These calculated values have been blurred a little, so none is exact

According to approximate HSE06, Ru_int, q = 0 in Si (space group Fd-3m) (diamond-cubic, unpaired electrons: 2) (remark: By the program's test, r2SCAN's top is a crossing of two electronic states, and not a smooth saddle) has a migration enthalpy (in all three dimensions) of 0.98 eV.

According to approximate HSE06, Ge atom at an interstitial site with charge +2 in WS2 (space group P63/mmc) (bulk 2H) (remark: r2SCAN's barrier changed by -0.18 eV from the smaller supercell to the larger, so it may not be converged in the cell's size) has a migration energy (within the (0 0 1) plane) of 1.38 eV.

According to approximate r2SCAN, Na atom at an interstitial site carrying total charge +1 in Al2O3 (space group C2/m) (θ-phase) has a long-range migration barrier (along [0 1 0]) of 0.74 eV.

According to approximate r2SCAN, S on P moving with a neighbouring V_P, q = -2 in GaP (zinc-blende) has an energy barrier for diffusion (excluding formation) (in all three dimensions) of 3.22 eV.

According to approximate HSE06, the In interstitial in the +1 charge state in BAs (zinc-blende) (remark: In r2SCAN another form that isn't compact lies up to 0.4 eV below the one that the barrier counts from) has a kinetic barrier to long-range diffusion (at least along [1 0 0]) of 2.09 eV.

According to approximate r2SCAN, F_O–V_O pair, q = +1 in HfO2 (polar orthorhombic) (remark: At the highest saddle the closed shell isn't the lowest electronic state; If the spin changes on the way, to 2 unpaired electrons, the barrier in r2SCAN could be as low as 2.42 eV; If the spin changes on the way, to 2 unpaired electrons, the barrier in HSE06 could be as low as 2.57 eV; In r2SCAN, in the smaller cell, this record's own spin lies at only 1.73 eV at the highest saddle of the path with 2 unpaired electrons) has an energy barrier for diffusion (excluding formation) (along [0 0 1]) of 2.9 eV.

According to approximate r2SCAN, the N interstitial in charge state 0 in CdTe (zinc-blende, unpaired electrons: 1) (remark: The search reached its limit of time before it had tried every likely hop, so a lower path is likelier than usual) has a hopping barrier for long-range diffusion (in all three dimensions) of 0.87 eV.

According to approximate HSE06, Cu atom at an interstitial site, q = 0 in Si2N2O (orthorhombic, unpaired electrons: 1) has a kinetic barrier to long-range diffusion (along [0 0 1]) of 0.43 eV.

According to approximate r2SCAN, the +5 state of P_int in tetragonal SrTiO3 has a rate-limiting migration barrier (in all three dimensions) of 2.45 eV.

According to approximate r2SCAN, Al(Si) diffusing via V(Si) with charge -1 in SiC (space group F-43m) (3C) (remark: The program warned of excitonic_instability at the lowest form or on the highest hop, so an electronic state may not be the lowest; At the highest saddle the closed shell isn't the lowest electronic state; If the spin changes on the way, to 2 unpaired electrons, the barrier in r2SCAN could be as low as 4.79 eV; If the spin changes on the way, to 2 unpaired electrons, the barrier in HSE06 could be as low as 5.42 eV) has a rate-limiting migration barrier (in all three dimensions) of 5.34 eV.

According to approximate HSE06, interstitially diffusing Sb in charge state -1 in litharge-type SnO has a migration barrier (within the (0 0 1) plane) of 0.99 eV.